Pt$_3$NiGe$_4$Te$_4$ [R3, rhombohedral] by ML-r²SCAN+rVV10 => ΔE$_f$ -0.4 eV per atom
Pt$_2$CaO$_6$ [P$\bar{3}$1m, trigonal] by ML-DFT-r2SCAN => G 45 GPa
ordered Mg$_{0.125}$Zn$_{0.875}$O [P3m1, trigonal], fluorine-for-oxygen substitution by an ML model of the study of a defect (r²SCAN, against HSE06's band edges) (remark: further charges may be stable) => defect formation enthalpy at mid-gap E$_F$ under the growth conditions most favourable to the defect -0.4 eV
Co2BiO5 [F-43m] by ML-DFT-HSE06 => estimated bandgap energy 0.0 eV
WSrN$_3$(111) slab [C2/m, monoclinic] by ML-DFT-r2SCAN => surface energy per unit area 0.9 J/m^2
CuZrVSi$_4$(10$\bar{1}$) slab [Pm, monoclinic] by ML-DFT-r2SCAN => work function Φ 4.3 eV
silver selenogallate [I$\bar{4}$2d, tetragonal], iron-for-gallium substitution, under the most favorable growth conditions for the defect by ML-r²SCAN with HSE06 band edges (remark: further charges may be stable) => defect formation energy at mid-gap 0.2 eV
Li(110) on Li-ended LiAlO2(101) (γ-LiAlO2 structure) by ML-r²SCAN+rVV10 with HSE06 band edges => n-type Schottky barrier 1.1 eV
glassy Pb–Ti–O (24.5 at.% Pb, 17 at.% Ti and 58.5 at.% O) by ML-r²SCAN+rVV10 (remark: a learned potential made the glass) => ΔE$_{form}$ -2.3 eV per atom
Pd$_2$Gd$_5$Sb [I4/mcm, tetragonal], neutral palladium-site vacancy, under palladium-rich conditions by ML-DFT-r2SCAN => defect formation energy 2.4 eV
Pd(001) on VSi-ended V3Si(001) (A15 structure) by ML-r²SCAN+rVV10 (remark: this method failed a lab check) => work of separation 5.0 J/m^2
film of TiAl(101) on MgGa$_2$O$_4$(001) by ML-r²SCAN+rVV10 (remark: this method failed a lab check) => work of separation 1.3 J/m^2
Y$_{26}$Sb$_3$Te$_2$P$_6$Se$_{15}$ [C2/m, monoclinic] by ML-DFT-r2SCAN => intraband plasma frequency 3.0 eV
UNa$_3$S$_4$ [Cmmm, orthorhombic], one sulfur and one sodium atom with their lattice sites swapped, charge: 0 by ML-r²SCAN+rVV10 => antisite pair formation energy (nearby sites) 3.3 eV
glassy SiTeSe (atomic ratio Si:Te:Se = 28:21:51) by ML-r²SCAN+rVV10 (remark: a learned potential made the glass) => ΔE$_{form}$ -0.3 eV per atom
Mn$_8$InMg$_7$O$_{16}$ [P$\bar{1}$, triclinic] by ML-DFT-HSE06 => ΔE$_f$ -2.2 eV per atom
MnCaNaO$_4$ [Cmcm, orthorhombic] by ML-r²SCAN+U, with HSE06's ε∞ => static dielectric constant κ 12
Cs$_2$MoO$_{14}$N$_4$(111) slab [P2$_1$/c, monoclinic] by ML-r²SCAN+rVV10 => ionisation energy 7.2 eV
Si/Al0.4375Ga0.5625As on GaAs(001) by ML-HSE06 with spin–orbit coupling (remark: this method failed a lab check) => barrier height for holes going from Si to Al$_{0.4375}$Ga$_{0.5625}$As 0.1 eV
Nb12Ga3P [Pmmm] by ML-DFT-r2SCAN => estimated bandgap energy 0.0 eV
MoTi$_3$N$_6$ [Cmc2$_1$, orthorhombic] by ML-DFT-r2SCAN => isotope-pure κ$_{ph}$ at T = 300 K, averaged over directions (BTE, r2SCAN) 5 W/(m·K)
NbNa$_7$O$_6$ [R3, rhombohedral] by an ML model of an optimally tuned hybrid with spin-orbit coupling => estimated bandgap energy 5.6 eV
Ga2Bi2N [P-3m1] by ML-DFT-r2SCAN => estimated bandgap energy 0.0 eV
KTa0.25Sb0.75O3/SrHf0.5Ti0.5O3 on SrTiO3(001) by an ML model of a dielectric-dependent hybrid with spin–orbit coupling (remark: this method failed a lab check) => barrier height for holes going from KTa$_{0.25}$Sb$_{0.75}$O$_3$ to SrHf$_{0.5}$Ti$_{0.5}$O$_3$ -0.6 eV
Ba$_3$CsSi$_4$(001) slab [P2$_1$/m, monoclinic] by ML-r²SCAN+rVV10 => work function Φ 1.8 eV
junction between Ga$_{0.5}$Al$_{0.5}$As and Ga$_{0.625}$Al$_{0.375}$As on a (001) In$_{0.1875}$Ga$_{0.8125}$P substrate by ML-HSE06 with spin–orbit coupling (remark: this method failed a lab check) => barrier height for holes going from Al$_{0.5}$Ga$_{0.5}$As to Al$_{0.375}$Ga$_{0.625}$As -0.1 eV
CaFe$_3$P$_3$O$_{12}$ [Imma, orthorhombic] by ML-r²SCAN+U => hole effective mass 23 m0
BaZnGe2O7 [Ama2], Ir on O's site, in the growth that favours it most by ML-r²SCAN with HSE06 band edges (remark: further charges may be stable) => defect formation energy at mid-gap 4.0 eV
film of Al(111) on TiO2-terminated SrTiO$_3$(001) by ML-r²SCAN+rVV10 with HSE06 band edges => n-type Schottky barrier 0.1 eV
SrThB$_2$O$_6$ [Pmn2$_1$, orthorhombic] by ML-DFT-HSE06 => static dielectric constant κ 14
amorphous Se57Sr33Y10 oxide by ML-DFT-HSE06 (remark: a learned potential made the glass) => estimated band gap including tail states 4.6 eV
NbTaLi$_6$O$_8$ [P$\bar{1}$, triclinic], lithium-site vacancy by ML-r²SCAN with HSE06 band edges (remark: further charges may be stable) => (0/-) level relative to the valence band maximum 1.3 eV